Within ML-r2SCAN meta-GGA, BaSrCaWO6 (space group F-43m) (remark: without LO-TO splitting) is found to have a highest zone-center phonon frequency of 853 cm-1.